Predictions of a model fitted to DFT for materials that may not exist (not first-principles results):

We ran ML-DFT-HSE06 on Tl3IrS3 (P21/m) and found that its estimated band gap is 0.68 eV.
We ran ML-r2SCAN+rVV10 on GeIn₂Te (P3̄m1) and found that its plasma frequency is 0.94 eV.
When the (110) facet of Cs₃H₅Mn (Immm) is calculated with ML-r2SCAN+rVV10, the ionization potential is 2.79 eV.
We ran ML-DFT-r2SCAN on the (001) facet of BiCuF₆K (Cmcm) and found that its ionization potential is 6.54 eV.
When the (012) facet of Lu₂O₄Pb (Pnma) is calculated with ML-DFT-r2SCAN, the ionization potential is 5.07 eV.
We ran ML-DFT-r2SCAN on Zn2GaVO6 (Fd-3) and found that its electron effective mass is 2.00 m_e.
When bilayer SnCPH3O3 is calculated with ML-r2SCAN+rVV10 (remark: this method failed a lab check), the work of separation is 0.205 J/m².
We ran ML-r2SCAN with HSE06 band edges on Gd₃Si₅ deposited on β-Ga₂O₃(100) (remark: this method failed a lab check; 4f levels left out) and found that its electron barrier is 0.08 eV.
When C₉H₁₈I₄O₅ (P2₁) is calculated with ML-DFT-HSE06, the estimated band gap is 3.47 eV.
When melt-quenched amorphous B₅₀H₂₃N₁₉Si₈ (ρ = 2.215 g/cm³) is calculated with ML-r2SCAN+rVV10 (remark: a learned potential made the glass), the formation energy is -0.26 eV/atom.
When a Tl(0001) contact to monolayer MoSi₂N₄ is calculated with ML-r2SCAN+rVV10 with HSE06 band edges (remark: this method failed a lab check), the electron barrier is 0.01 eV.
We ran ML-r2SCAN+rVV10 on a Rh(111) contact to monolayer phosphorene and found that its unrelaxed work of separation is 3.84 J/m².
We ran an ML model of the study of adsorption in HSE06+D4 (starting from r2SCAN's structures) on the (013) surface of TiSe2 (Immm) and found that its adsorption energy of O by HSE06+D4 is 1.07 eV.
When LaCa3Ru (Pmn21) is calculated with ML-r2SCAN+rVV10, the estimated band gap is 0.00 eV.
When O₆PbRh₃ (Cmcm) is calculated with ML-DFT-r2SCAN, the bulk modulus is 88 GPa.
We ran ML-DFT-HSE06 on a v_{O} center in H₁₈I₂O₂SSe₁₅ (P1̄) (remark: further charges may be stable) and found that its transition level above valence band (+1/0) is 0.32 eV.